| formula | functional | interface energy [J/m²] |
|---|---|---|
| IrGe on 3C-SiC(110) | ML-r2SCAN | 1.6 |
| PtAl2 on AlN(000-1) | ML-r2SCAN | 2.0 |
| Nb5Si3 on Cd2SeTe(110) | ML-r2SCAN | 1.2 |
| ErPt2 on ZnO(0001) | ML-r2SCAN | -2.3 |
| Nb3Ga on Ge(100) | ML-r2SCAN | 0.5 |
| Ti3Ir on O-terminated diamond(110) | ML-r2SCAN | -4.6 |
| ScRu on AlGaN2(10-10) | ML-r2SCAN | 0.2 |
| Er3Si5 on Ga2AsP(001) | ML-r2SCAN | -0.1 |
| Pt3Sn on Ge(100) | ML-r2SCAN | -0.2 |
| ScSi on CdTe(001) | ML-r2SCAN | 0.0 |
| Nb3Sn on BeTe(110) | ML-r2SCAN | 0.9 |
| AuGa2 on Cd2SeTe(110) | ML-r2SCAN | 0.5 |
| Sr5Ge3 on ZnO(000-1) | ML-r2SCAN | -1.6 |
| Pt3In on CdTe(001) | ML-r2SCAN | 0.7 |
| WNi4 on GaAs(100) | ML-r2SCAN | 0.9 |
| Ni3Sb on AlGaN2(000-1) | ML-r2SCAN | 1.9 |
| YPt3 on 4H-SiC(0001) | ML-r2SCAN | 1.0 |
| Y5Sn3 on 6H-SiC(0001) | ML-r2SCAN | 1.6 |
| Hf3Rh5 on CdZnTe2(001) | ML-r2SCAN | 0.9 |
| Hf5Si3 on Si(111), with segregated Ca | ML-r2SCAN | 0.7 |
| PdSb on Si(100) | ML-r2SCAN | 0.5 |
| Ti2In5 on GaP(100) | ML-r2SCAN | 0.7 |
| Ba on GaN(10-10) | ML-r2SCAN | 0.5 |
| VGa2 on 4H-SiC(0001) | ML-r2SCAN | 1.7 |
| MoIr3 on Ga2AsP(001) | ML-r2SCAN | 1.2 |
| Ni2In on CdSe(000-1) | ML-r2SCAN | 0.2 |
| YAs on ZnTe(001) | ML-r2SCAN | 0.2 |
| Ca3Au on SiGe(110) | ML-r2SCAN | -0.3 |
| VN on CdZnTe2(001) | ML-r2SCAN | 0.7 |
| ErS on diamond(100) | ML-r2SCAN | 3.8 |
| Cu2As on GaN(000-1) | ML-r2SCAN | 1.2 |
| Nb3In on 4H-SiC(000-1) | ML-r2SCAN | 1.2 |